Estimates, from a fitted model

Columns: ML-estimated fundamental gap [electron volts]; ML-estimated incompressibility [GPa]; ML-estimated highest phonon frequency [cm⁻¹]
Ba₄Sm₄Zn₃Sn₀.₃Pt₀.₇O₁₅ = 3.2, 120, 665
C₀.₀₀₁Ge₀.₉₉₉ = 0.66, 74, 324
Bi₂Te₀.₅S₂.₅ = 0.43, 39, 247
NaLu₇S₁₁ = 2.7, 75, 349
HgN₆C₄ (P2₁/c, monoclinic) = 4.0, 13, 2587
SiAg₂Se₃ = 1.9, 47, 457
Li2Cd3(SO3)4 = 5.0, 40, 1058
Cu₂Sn₀.₂Si₀.₈S₃ = 2.0, 80, 549